Rough figures, taken from calculations and perturbed at random

Formula	Symmetry	Case	Theory	Energy lowering upon pairing, Zr_Hf(0) + v_O(0) → Zr_Hf–v_O(0) [eV]
monoclinic HfO2	P21/c	vacancy on the O site beside Zr substituting for Hf	approximate HSE06	-0.35